Surrogate-model predictions for real and hypothetical materials (not simulated directly).

We ran ML-HSE on hydrogen in an interstitial position (Hᵢ) in niobium pentoxide (Pmmn) (remark: further charges may be stable) and found that its transition level above valence band (+1/0) is 3.55 eV.
We ran ML-HSE on nitrogen on the oxygen site (N_O) in MgO₄Zn₃ (Cm) (remark: further charges may be stable) and found that its transition level above valence band (+1/0) is 0.47 eV.